Output of a DFT surrogate (not first-principles results)

compound & symmetry & functional & remark & result \\
\hline
melt-quenched amorphous W-Ba-O-N (cation ratio W:Ba = 74:26, N/(N+O) = 0.06) & - & ML-r2SCAN+rVV10 & a learned potential made the glass & formation energy per atom -2.47 eV atom⁻¹ \\
AgCuAlF$_6$ & No. 15 & ML-DFT-HSE06 & - & high-frequency relative permittivity 2.22 \\
amorphous SiO$_2$/HfO$_2$ with a mixed-oxide dipole layer (50% In, 50% Mg) & - & ML-DFT-r2SCAN & a learned potential made the glass; this method failed a lab check; the HfO2 is largely crystalline & threshold-voltage change (ΔV$_{TH}$) -0.270 V \\
ZrGaIr & No. 194 & ML-DFT-PBEsol & - & intrinsic resistivity at 300 K 35.2 micro-ohm cm \\